Estimates, from a fitted model

# ML-estimated atomic volume [Å³]
Tb6TlSb2, 28.1
FeGd₃O₆, 13.84
Ag₂F₆Pt, 14.01
Au₆Hg₃Mn₃Eu, 18.78
Y₃Ta₀.₉₉Nb₀.₀₁S₇, 20.7
Cu₀.₀₄Ni₀.₉₆O, 9.08
BiK₃Cl₆, 30.5
Ti₂La₅NaS₅O₇ (Pnma, orthorhombic), 17.89